Calculated results with some random noise added

approximate HSE06 run on ferroelectric orthorhombic hafnium oxide, Ta_Hf–Y_Hf complex (remark: some electrons of Ta_Hf–Y_Hf(-5) may be the host's own; Ta_Hf–Y_Hf(-5) may not be converged; some electrons of Ta_Hf–Y_Hf(-6) may be the host's own; Ta_Hf–Y_Hf(-6) may not be converged) finished: transition level above valence band (-5/-6) = 5.94 eV